# Properties predicted by machine learning for possibly hypothetical materials

[ML-r2SCAN+rVV10] orthorhombic Rb2CuCl4 [Pnma, orthorhombic]: estimated direct band gap deformation potential ∂Eg,dir/∂ln V = 1.32 eV
[ML-r2SCAN] monoclinic LiInW2O8 [C2/c, monoclinic]: estimated direct band gap deformation potential ∂Eg,dir/∂ln V = -0.91 eV
[ML-r2SCAN] tetragonal Mg3Ti2O7 [I4/mmm, tetragonal]: estimated direct band gap deformation potential ∂Eg,dir/∂ln V = -1.27 eV
[ML-r2SCAN+U] cubic Sn2TaMoO6 [Fm-3m, cubic]: estimated direct band gap deformation potential ∂Eg,dir/∂ln V = 2.17 eV
[ML-r2SCAN+rVV10] trigonal Fr2ThI6 [P-3m1, trigonal]: estimated direct band gap deformation potential ∂Eg,dir/∂ln V = 1.43 eV
[ML-r2SCAN+U] monoclinic RbMnF4·H2O [C2/c, monoclinic]: estimated direct band gap deformation potential ∂Eg,dir/∂ln V = 0.93 eV
[ML-r2SCAN+rVV10] KBeAsO4 [I-4]: estimated direct band gap deformation potential ∂Eg,dir/∂ln V = -2.69 eV
[ML-r2SCAN] orthorhombic SrCa2PtO5 [Immm, orthorhombic]: estimated direct band gap deformation potential ∂Eg,dir/∂ln V = -2.48 eV